# A fitted model's guesses for materials that may not exist

Q: What does ML-r2SCAN+U give for Mn(SO4)F [P-1]?
A: The hole mass is 4.0 m_e.

Q: What does ML-r2SCAN give for a niobium monoxide/silicon(110) Schottky contact, with segregated Mg?
A: The interface energy E_int is -0.37 J/m^2.

Q: What does ML-r2SCAN+rVV10 give for Fr2NaEuCl6 [Fm-3m]?
A: The estimated energy gap is 0.33 eV.

Task: estimate the ML-HSE06 result for Se0.54Ge0.21Te0.18Si0.07 glass (remark: a learned potential made the glass).
Answer: estimated bandgap energy with band tails omitted 2.01 eV

Task: estimate the ML model of a dielectric-dependent hybrid + spin-orbit coupling result for the silver antimonate/BaTi0.75Sn0.25O3 heterojunction on a (001) Ba0.5Sr0.5Sn0.25Ge0.75O3 substrate (remark: this method failed a lab check).
Answer: valence band offset ΔEv (positive if lower in BaSn0.25Ti0.75O3) 0.64 eV

Q: What does ML-HSE06 + spin-orbit coupling give for the Ga0.6875Al0.3125As/Al0.75Ga0.25As0.75Sb0.25 heterojunction on a (001) In0.25Al0.75As substrate (remark: this method failed a lab check)?
A: The valence band offset ΔEv (positive if lower in Al0.75Ga0.25As0.75Sb0.25) is -0.02 eV.

Task: estimate the ML-r2SCAN result for Zr24Fe24Si7SnSb2P14 [P4/nmm].
Answer: incompressibility 150 GPa

Q: What does ML-r2SCAN+rVV10 with HSE06 band edges give for V_Sb in CdAlSbTe [R3m] (in the growth that favours it most) (remark: further charges may be stable)?
A: The defect formation energy with EF halfway between the VBM and CBM is 2.76 eV.

Q: What does ML-r2SCAN+rVV10 give for the (0 0 1) surface plane of BaBiInTe4 [P4/nbm]?
A: The surface energy is 0.37 J/m^2.

Task: estimate the ML-r2SCAN result for Zr3Pd/alumina (remark: a learned potential made the glass).
Answer: work of separation with slabs frozen at the interface geometry 3.32 J/m^2

Q: What does ML-r2SCAN+rVV10 give for the gold(110)/1L bismuth oxyiodide junction?
A: The unrelaxed interfacial cleavage energy is 0.52 J/m^2.

Q: What does ML-r2SCAN give for BaHf(SO4)3 [R3c]?
A: The hole mass is 16.0 m_e.